Rough figures, taken from calculations and perturbed at random

{"formula": "4H-SiC", "case": "interstitial H next to interstitial O", "xc": "approximate HSE06", "remark": "at or just beyond a band edge in HSE06", "-1/-3 charge-state transition energy above the VBM [eV]": 3.2}
{"formula": "wurtzite GaN", "case": "Ca_Ga-P_N pair", "xc": "approximate HSE06", "remark": "Ca_Ga–P_N can rearrange into a lower defect", "binding energy at E_F = the conduction band's bottom [eV]": -0.53}
{"formula": "α-Al2O3", "case": "H interstitial paired with the H interstitial at nearest-neighbour distance", "xc": "approximate HSE06", "remark": "a lower state of H_i–H_i(+3) may be missing", "+3/+2 thermodynamic level (from VBM) [eV]": 0.54}